Rough figures, taken from calculations and perturbed at random

[approximate r2SCAN] Al2O3 (space group R-3c), Cl migration by the interstitial mechanism, corundum, charge +1: migration barrier (in all three dimensions) = 1.21 eV
[approximate HSE06] HfZrO4 (space group Pc), nearest-neighbour pair of La on the Hf sublattice and substitutional Ti on the Hf site, an ordered alloy: 0/-1 level relative to the VBM = 1.05 eV
[approximate HSE06] monoclinic HfO2, Sr_Hf-Ti_Hf pair (remark: the host may rearrange around Sr_Hf–Ti_Hf(0); the host may rearrange around Sr_Hf(0)): complex binding energy, Sr_Hf(0) + Ti_Hf(0) → Sr_Hf–Ti_Hf(0) = 0.3 eV
[approximate HSE06] monoclinic Ga2O3, Zr_Ga-V_O complex (remark: Zr_Ga–v_O(+3) has rearranged away from the named sites): transition level below conduction band (+3/+1) = 1.57 eV